Approximate values from a learned model for real and hypothetical materials.

- AlGaAs2(110) contacted by Pt7Cu: ML-r2SCAN with HSE06 band edges (remark: this method failed a lab check) Schottky barrier height for holes 0.82 eV
- trigonal Nb3V8In (P3m1, no. 156): ML-r2SCAN reflectance at a wavelength of 550 nm 60.0 %
- orthorhombic Ir5Pt (Cmmm, no. 65): ML-r2SCAN imaginary dielectric function ε2 (interband only) at 0.75 eV 95
- hexagonal Sc3SbVS7 (P6_3, no. 173), at T = 300 K: ML-r2SCAN lattice part of the thermal conductivity along c 1.92 W m⁻¹ K⁻¹
- WBi2MnO6 (P1): ML-r2SCAN+U spacing of the two lowest conduction bands in the spin channel of the CBM 0.31 eV
- tetragonal La4Zn3Sb8 (I-42m, no. 121): ML-r2SCAN+rVV10 vibrational energy at 0 K 20.4 meV/atom
- Ba2MgZn2 (Cmmm): ML-r2SCAN ρλ 17.9 ×10⁻¹⁶ Ω m²
- hexagonal CoTe2O5 (P6_3/mmc, no. 194): ML-r2SCAN+U E(lowest non-FM order) − E(FM) -8 meV per magnetic atom
- hexagonal UNb3 (P6_3/mmc, no. 194), neutral Nb monovacancy (VNb), Nb-rich limit: ML-r2SCAN net magnetic moment change Δμ 0.08 Bohr magnetons
- L21 Ni2ZrAl: ML-r2SCAN imaginary dielectric function ε2 (interband only) at 3 eV 15.3
- Ta4GeC3 (P63/mmc): ML-r2SCAN width of the hyperbolic frequency range 0.000 eV
- Cd2ZnTe3 (Cc), interstitial H, in the growth that favours it most: ML-r2SCAN+rVV10 with HSE06 band edges (remark: further charges may be stable) defect formation energy at the valence band maximum (q = +1) 1.17 eV